Surrogate-model predictions

c-In2O3, Cl on O's site next to Ti on In's site by surrogate HSE06 => binding energy (positive if they attract) (between neutral defects) -0.38 eV
antiferrodistortive SrTiO3, complex of a Na_Sr substitution and Y at a Ti site by ML-predicted HSE06 => equilibrium binding energy at mid-gap -0.12 eV
cuprite Cu2O, interstitial Ga, q = +3 by estimated HSE06 => rate-limiting migration barrier 0.6 eV
diamond-cubic Ge (Fd-3m), Al_Ge-Ni_i pair by ML-HSE06 => binding energy (positive if they attract) (Fermi level at the conduction band's bottom) 0.18 eV
alpha-quartz SiO₂, interstitial vanadium neighboring a S atom occupying an O lattice site by surrogate HSE06 (remark: shallow levels aren't counted) => acceptor ionization energy (0/-1) 6.54 eV
CaF2 (Fm-3m), La migration by the interstitial mechanism, fluorite-type, charge +3 by ML-predicted r2SCAN => long-range migration barrier 3.03 eV
anatase TiO2 (I41/amd), Nb on Ti's site next to interstitial Be by ML-predicted HSE06 => neutral-state association energy -0.23 eV
beta-Ga2O3, one Be atom in place of a host Ga atom in the first coordination shell of one Mn atom in an interstitial position by ML-estimated HSE06 (remark: shallow levels aren't counted) => position of the 0/-1 level above the VBM 4.17 eV